Estimated by a model fitted to DFT

ML-estimated r2SCAN+rVV10 gives a rhombohedral B6P (10-11)/tetragonal MnO2 (100) junction a work of separation of 3.27 J/m².
ML-estimated r2SCAN+rVV10 gives an orthorhombic BaPd (010)/cubic NaF (100) junction (remark: this method failed a lab check: work of separation) a work of separation of 0.33 J/m².
ML-estimated r2SCAN+rVV10 gives Ru (0001)/AlF3 (11−20) (remark: this method failed a lab check: a work of adhesion's change between two substrates) a work of separation of 0.36 J/m².
ML-estimated r2SCAN+rVV10 predicts that R-3m NaInS2(10-14) on Fm-3m Mg2Ge(111) has a work of separation of 0.83 J/m².
ML-estimated r2SCAN+rVV10 predicts that Be (0001)/Ti-terminated PbTiO3 (100) (remark: this method failed a lab check: a work of adhesion's change between two substrates) has a work of separation of 1.18 J/m².
ML-estimated r2SCAN+rVV10 predicts that a hexagonal Hf2S (10-12)/β-CdUO4 (010) junction (remark: this method failed a lab check: work of separation) has a work of separation of 3.71 J/m².
ML-estimated r2SCAN+rVV10 predicts that Cmcm TaB(001) on P-6m2 NbN(10-12) has a work of separation of 4.6 J/m².
ML-estimated r2SCAN+rVV10 gives a rhombohedral Ni3Se2 (10-11)/tetragonal YSi2 (001) junction a work of separation of 1.3 J/m².
ML-estimated r2SCAN+rVV10 predicts that F-43m CdS(111)B on P-6m2 InSe(0001) has a work of separation of 0.38 J/m².
ML-estimated r2SCAN+rVV10 predicts that a CsCl-type TmTl (100)/matlockite-type PbBrF (001) junction (remark: this method failed a lab check: work of separation) has a work of separation of 1.59 J/m².
ML-estimated r2SCAN+rVV10 gives an orthorhombic SrNbO3 (100)/cubic NiAl (110) junction a work of separation of 2.2 J/m².
ML-estimated r2SCAN+rVV10 predicts that NiAl(110) on PtCoO2(11−20) (delafossite structure) (remark: this method has passed no lab check, and failed one on pairs that react) has a work of separation of 2.85 J/m².
ML-estimated r2SCAN+rVV10 gives Ccce AuSn4(010) on P63/mmc Hf2S(10-12) a work of separation of 2.58 J/m².
ML-estimated r2SCAN+rVV10 gives I4/m Nb5Te4(110) on Fm-3m NaH(100) (remark: this method failed a lab check: work of separation) a work of separation of 0.4 J/m².
ML-estimated r2SCAN+rVV10 gives Al3Sc (111)/Ta3N5 (110) (remark: this method failed its lab check) a work of separation of 1.74 J/m².
ML-estimated r2SCAN+rVV10 gives a PbFCl-type NdOCl (001)/fluorite-type HgF2 (110) junction a work of separation of 1.04 J/m².
ML-estimated r2SCAN+rVV10 predicts that a cubic Ir (111)/hexagonal Sr (0001) junction has a work of separation of 3.05 J/m².
ML-estimated r2SCAN+rVV10 predicts that a hexagonal MnTe (0001)/rhombohedral SrCN2 (01-12) junction has a work of separation of 0.31 J/m².
ML-estimated r2SCAN+rVV10 gives a cubic RbBr (110)/cubic C (110) junction a work of separation of 0.33 J/m².
ML-estimated r2SCAN+rVV10 predicts that a tetragonal TiSb2 (112)/fcc Pt (111) junction has a work of separation of 3.26 J/m².
ML-estimated r2SCAN+rVV10 gives a rhombohedral Ni3C (11-23)/cubic YbHg (111) junction a work of separation of 2.7 J/m².
ML-estimated r2SCAN+rVV10 predicts that a zircon-type TbVO4 (100)/monazite NdPO4 (001) junction has a work of separation of 1.32 J/m².
ML-estimated r2SCAN+rVV10 gives a cubic Nb3Al2C (100)/NaTl-type LiGa (100) junction a work of separation of 2.89 J/m².
ML-estimated r2SCAN+rVV10 predicts that a hexagonal MoC (10-10)/tetragonal TaO2 (110) junction has a work of separation of 2.5 J/m².
ML-estimated r2SCAN+rVV10 predicts that CuAu (101)/MgF2 (101) (remark: this method failed a lab check: a work of adhesion's change between two substrates) has a work of separation of 0.49 J/m².
ML-estimated r2SCAN+rVV10 predicts that a hexagonal Dy (0001)/tetragonal ZrS (001) junction has a work of separation of 1.81 J/m².
ML-estimated r2SCAN+rVV10 gives a cubic MgPd (110)/rhombohedral CuInO2 (01-12) junction (remark: this method failed a lab check: work of separation) a work of separation of 1.51 J/m².
ML-estimated r2SCAN+rVV10 gives an orthorhombic Pt2Ge3 (001)/tetragonal FePd (101) junction a work of separation of 2.64 J/m².
ML-estimated r2SCAN+rVV10 gives a cubic YNiBi (100)/half-Heusler TmNiSb (110) junction a work of separation of 2.07 J/m².
ML-estimated r2SCAN+rVV10 predicts that a tetragonal Fe2B (101)/orthorhombic Ca2SnO4 (010) junction (remark: this method failed a lab check: work of separation) has a work of separation of 2.18 J/m².
ML-estimated r2SCAN+rVV10 gives C2 Ni5Ge3(100) on F-43m LuNiSb(110) (remark: this method failed a lab check: work of separation) a work of separation of 2.71 J/m².
ML-estimated r2SCAN+rVV10 predicts that a cubic MgAu (110)/rhombohedral CsICl2 (01-12) junction (remark: this method failed a lab check: work of separation) has a work of separation of 1.05 J/m².